Machine-learning estimates for possibly hypothetical materials (not simulated directly)

[ML-DFT (r2SCAN)] tetragonal BaSrMnO4 (I4mm, no. 107): incompressibility = 122 GPa
[ML-r2SCAN+U] monoclinic Na2ZnNiF6 (P2_1/c, no. 14): formation energy from the elements = -2.71 eV atom⁻¹
[ML-DFT (r2SCAN)] amorphous SiO2/HfO2 with a mixed-oxide dipole layer (75% Ti, 25% Nb) (remark: a learned potential made the glass; this method failed a lab check; the HfO2 is largely crystalline): threshold-voltage change (ΔV_TH) = -0.121 V
[ML-r2SCAN with hybrid band edges] amorphous Y0.8Hf0.2O1.6 on GaN (remark: a learned potential made the glass; this method failed a lab check): conduction band offset ΔE_c (positive if lower in GaN) = 1.49 eV
[ML-r2SCAN+rVV10] Pd(111) on top of V2C(111) (remark: this method failed a lab check): reversible work per unit area to separate the interface into two free surfaces = 4.08 J m⁻²
[ML-r2SCAN with HSE06's shift] amorphous La43Y37Sc20 oxide (remark: a learned potential made the glass; this method failed a lab check): predicted optical band gap E_g from the Tauc plot = 5.18 eV
[ML-DFT (r2SCAN)] hexagonal Y4Rh3Ga (P-6m2, no. 187): Drude plasma frequency = 3.14 eV
[an ML model of a dielectric-dependent hybrid + spin-orbit coupling] PbSnO3/La0.5Y0.5LuO3 on KNb0.5Sb0.5O3(001) (remark: this method failed a lab check): valence band offset ΔE_v (positive if lower in La0.5Y0.5LuO3) = -0.07 eV
[ML-r2SCAN with hybrid band edges] 4H-SiC channel with an a-Zr0.9Er0.1O1.67N0.19 dielectric (remark: a learned potential made the glass; this method failed a lab check; 4f levels left out): conduction band offset ΔE_c (positive if lower in 4H-SiC) = 0.05 eV
[ML-HSE06 with spin-orbit coupling where it matters, over all directions] orthorhombic ordered K0.25Rb0.75NbO3 (Cmcm, no. 63): m_e* = 0.68 m_e
[ML-DD-RSH-CAM] orthorhombic Zn7P10 (Fdd2, no. 43), Si-for-P substitution (remark: further charges may be stable): acceptor ionization energy (-1/0) = 0.47 eV
[ML-DFT (r2SCAN)] Rh in Ru at 550 K: free energy of grain boundary segregation = -0.19 eV
[ML-r2SCAN+rVV10] Cd(0001) on top of WO3(−101) (remark: this method failed a lab check): reversible work per unit area to separate the interface into two free surfaces = 0.56 J m⁻²
[ML-DFT (r2SCAN)] tetragonal Ti5Co6Zn (P4/ncc, no. 130), (100)-oriented surface: r²SCAN adsorption energy of N = -2.63 eV
[ML-DFT (r2SCAN)] monoclinic Nb3AlPtO9 (Pc, no. 7), at T = 300 K: lattice thermal conductivity without isotope scattering = 5.0 W/(m·K)
[ML-DFT (r2SCAN)] film of largely disordered Hf3Cu on a-ZrO2, with 4.5 O/nm² at the interface (remark: a learned potential made the glass; this method failed a lab check): metal gate effective work function = 3.58 eV